formula & symmetry & theory & remark & result \\
\hline
Rb2Cu(SO4)2·6H2O & P21/c, No. 14 & ML-r²SCAN+U & - & estimated band gap 2.68 eV \\
In0.1875Al0.125Ga0.6875As–In0.125Al0.875As0.9375P0.0625 heterointerface on GaAs(001) & - & ML-HSE06 with spin–orbit coupling & this method failed a lab check & hole barrier from the first layer into the second 0.47 eV \\